## amorphous MoZrSiC alloy (atomic ratio Mo:Zr:Si:C = 60:23:9:8)
ML-r2SCAN meta-GGA results
remark: a learned potential made the glass; the modulus is about 15% above a fully relaxed glass's
Young's modulus (Y): 149 GPa

## amorphous Si92N8 oxynitride with 10% N
ML-r2SCAN+rVV10 results
remark: a learned potential made the glass
Young's modulus (Y): 84 GPa

## a-SiAsTeSe (atomic ratio Si:As:Te:Se = 9:59:14:18)
ML-r2SCAN+rVV10 results
remark: a learned potential made the glass
Young's modulus (Y): 21.0 GPa

## amorphous TiZrHf alloy (atomic ratio Ti:Zr:Hf = 52:43:5)
ML-r2SCAN meta-GGA results
remark: a learned potential made the glass; the modulus is about 15% above a fully relaxed glass's
Young's modulus (Y): 71 GPa

## a-Al–Si–Hf–Zr–O (25.1 at.% Al, 6 at.% Si, 4.5 at.% Hf, 1.9 at.% Zr and 62.5 at.% O)
ML-r2SCAN+rVV10 results
remark: a learned potential made the glass
Young's modulus (Y): 138 GPa

## a-InSbSe (atomic ratio In:Sb:Se = 7:18:75)
ML-r2SCAN+rVV10 results
remark: a learned potential made the glass
Young's modulus (Y): 19.0 GPa

## amorphous NiW alloy (atomic ratio Ni:W = 69:31)
ML-r2SCAN meta-GGA results
remark: a learned potential made the glass; the modulus is about 15% above a fully relaxed glass's
Young's modulus (Y): 169 GPa

## amorphous B80Nb20 oxide
ML-r2SCAN+rVV10 results
remark: a learned potential made the glass
Young's modulus (Y): 39.9 GPa

## amorphous Al66Si22Hf12 oxide
ML-r2SCAN+rVV10 results
remark: a learned potential made the glass
Young's modulus (Y): 132 GPa

## amorphous CoTaHf alloy (atomic ratio Co:Ta:Hf = 85:8:7)
ML-r2SCAN meta-GGA results
remark: a learned potential made the glass; the modulus is about 15% above a fully relaxed glass's
Young's modulus (Y): 159 GPa

## amorphous In62Si20Ga18 oxide
ML-r2SCAN+rVV10 results
remark: a learned potential made the glass
Young's modulus (Y): 99 GPa

## amorphous ZrWAl alloy (atomic ratio Zr:W:Al = 69:28:3)
ML-r2SCAN meta-GGA results
remark: a learned potential made the glass; the modulus is about 15% above a fully relaxed glass's
Young's modulus (Y): 84 GPa

## a-Ti–Sc–Hf–Si–O (18.8 at.% Ti, 8.3 at.% Sc, 6.6 at.% Hf, 1 at.% Si and 65.3 at.% O)
ML-r2SCAN+rVV10 results
remark: a learned potential made the glass
Young's modulus (Y): 130 GPa

## a-HfSeS (atomic ratio Hf:Se:S = 12:76:12)
ML-r2SCAN+rVV10 results
remark: a learned potential made the glass
Young's modulus (Y): 16.6 GPa

## a-Zr–B–Nb–O (14.4 at.% Zr, 9.7 at.% B, 9.3 at.% Nb and 66.6 at.% O)
ML-r2SCAN+rVV10 results
remark: a learned potential made the glass
Young's modulus (Y): 93 GPa

## a-ScWB (atomic ratio Sc:W:B = 31:18:51)
ML-r2SCAN meta-GGA results
remark: a learned potential made the glass; the modulus is about 15% above a fully relaxed glass's
Young's modulus (Y): 182 GPa

## a-Mg–Hf–O–N (38.2 at.% Mg, 8.4 at.% Hf, 50.2 at.% O and 3.2 at.% N)
ML-r2SCAN+rVV10 results
remark: a learned potential made the glass
Young's modulus (Y): 133 GPa

## a-SnGeAsTe (atomic ratio Sn:Ge:As:Te = 5:41:24:30)
ML-r2SCAN+rVV10 results
remark: a learned potential made the glass
Young's modulus (Y): 35.9 GPa

## a-Al–Bi–Ta–O (20.5 at.% Al, 12.1 at.% Bi, 5.3 at.% Ta and 62.1 at.% O)
ML-r2SCAN+rVV10 results
remark: a learned potential made the glass
Young's modulus (Y): 91 GPa

## a-In–La–O (24 at.% In, 16 at.% La and 60 at.% O)
ML-r2SCAN+rVV10 results
remark: a learned potential made the glass
Young's modulus (Y): 89 GPa

## a-Si–Ti–Ba–O (18.12 at.% Si, 14.77 at.% Ti, 0.67 at.% Ba and 66.44 at.% O)
ML-r2SCAN+rVV10 results
remark: a learned potential made the glass
Young's modulus (Y): 69 GPa

## a-Al–B–Zr–O–N (27.7 at.% Al, 10.9 at.% B, 3.4 at.% Zr, 44.7 at.% O and 13.3 at.% N)
ML-r2SCAN+rVV10 results
remark: a learned potential made the glass
Young's modulus (Y): 146 GPa

## a-La–Nb–Si–O (15.1 at.% La, 13.4 at.% Nb, 5 at.% Si and 66.4 at.% O)
ML-r2SCAN+rVV10 results
remark: a learned potential made the glass
Young's modulus (Y): 75 GPa

## amorphous Sb61Ge7Te22Se10
ML-r2SCAN+rVV10 results
remark: a learned potential made the glass
Young's modulus (Y): 27.1 GPa

## a-Te–Ti–Ge–Al–O (18.8 at.% Te, 8.7 at.% Ti, 4.4 at.% Ge, 1.7 at.% Al and 66.4 at.% O)
ML-r2SCAN+rVV10 results
remark: a learned potential made the glass
Young's modulus (Y): 58 GPa

## a-NiTeSe (atomic ratio Ni:Te:Se = 13:42:45)
ML-r2SCAN+rVV10 results
remark: a learned potential made the glass
Young's modulus (Y): 20.0 GPa

## a-Ta–Zr–Hf–O (19.3 at.% Ta, 8.4 at.% Zr, 2.4 at.% Hf and 69.9 at.% O)
ML-r2SCAN+rVV10 results
remark: a learned potential made the glass
Young's modulus (Y): 106 GPa

## amorphous CoHfMo alloy (atomic ratio Co:Hf:Mo = 73:21:6)
ML-r2SCAN meta-GGA results
remark: a learned potential made the glass; the modulus is about 15% above a fully relaxed glass's
Young's modulus (Y): 144 GPa

## a-Hf–La–Nb–Ti–O (18.5 at.% Hf, 9.6 at.% La, 4.1 at.% Nb, 2.1 at.% Ti and 65.8 at.% O)
ML-r2SCAN+rVV10 results
remark: a learned potential made the glass
Young's modulus (Y): 113 GPa

## amorphous Si72Zr17Ca11 oxide
ML-r2SCAN+rVV10 results
remark: a learned potential made the glass
Young's modulus (Y): 69 GPa

## a-Zn–Si–Ge–W–O (20 at.% Zn, 10.6 at.% Si, 6.3 at.% Ge, 2.4 at.% W and 60.8 at.% O)
ML-r2SCAN+rVV10 results
remark: a learned potential made the glass
Young's modulus (Y): 74 GPa

## amorphous Ga64Sn36 oxide
ML-r2SCAN+rVV10 results
remark: a learned potential made the glass
Young's modulus (Y): 129 GPa